Estimates for ideal, clean interfaces

According to ML-r²SCAN+rVV10, cubic NbN(100) on top of Bi₂Te₂Se(0001) (remark: this method failed a lab check: work of separation) has a work of separation of 0.8 J/m².
According to ML-r²SCAN+rVV10, SrRuO₃(010) on top of Bi₂SiO₅(100) (remark: this method failed a lab check: work of separation) has a work of separation of 2.1 J/m².
According to ML-r²SCAN+rVV10, Nb₄AlC₃(0001) on top of TaC(100) has a work of separation of 3.6 J/m².
According to ML-r²SCAN+rVV10, LaCd(100) on top of LuPd(100) has a work of separation of 2.7 J/m².
At the ML-r²SCAN+rVV10 level, Pm-3m LaZn(100) on Pmmn CuTe(001) shows a work of separation of 1.8 J/m².
At the ML-r²SCAN+rVV10 level, YIr₂(100) on top of CaPtO₃(110) (remark: this method failed a lab check: work of separation) shows a work of separation of 3.9 J/m².
At the ML-r²SCAN+rVV10 level, InGaO₃(112̄0) on top of orthorhombic BiVO₄(010) shows a work of separation of 0.7 J/m².
At the ML-r²SCAN+rVV10 level, CuGaS₂(101) on top of SrGeTeO₆(0001) shows a work of separation of 0.5 J/m².
According to ML-r²SCAN+rVV10, NbIr₃(111) on top of HgF₂(110) (remark: this method failed a lab check: work of separation) has a work of separation of 2.8 J/m².
According to ML-r²SCAN+rVV10, TiSi₂(001) (Fddd) on top of FeRh(111) has a work of separation of 3.6 J/m².
At the ML-r²SCAN+rVV10 level, CuAu₃(111) on top of K₂Te(111) (remark: this method failed a lab check: work of separation) shows a work of separation of 0.6 J/m².
According to ML-r²SCAN+rVV10, monoclinic HfO₂(101̄) on top of NaErS₂(0001) has a work of separation of 0.7 J/m².